Estimated by a model fitted to DFT

surrogate HSE gives Li on Si's site next to interstitial K in 4H-SiC [P63mc] (remark: shallow levels aren't counted) an acceptor ionization energy (0/-) of 0.9 eV.
ML-HSE gives the P–Cr complex (P$_\text{O}$–Cr$_\text{i}$) in hexagonal germanium(IV) oxide an association energy for P$_\text{O}^{•••}$ + Cr$_\text{i}^{••}$ -> (P$_\text{O}$–Cr$_\text{i}$)$^{•••••}$ (> 0 is attractive) of -1.84 eV.